Predictions of a model fitted to DFT for possibly hypothetical materials (not simulated directly):

Mn6Co12Ge3P2Au in P-62m / ML-r²SCAN / maximum magnetic moment on an individual atom 3.4 μ_B
intermetallic Pd6AuAl in P-6m2, hexagonal / ML-r²SCAN / volume-normalized absorption cross section of a small nanosphere in water (400–700 nm) 19 μm²/μm³
intermetallic Ta5Ti9W7 in C2, monoclinic / ML-r²SCAN / C33 278 GPa
Pb12Ti10NbTcO36 in Fmm2, orthorhombic / ML-r²SCAN / predicted change in band gap per unit volumetric strain 1.9 eV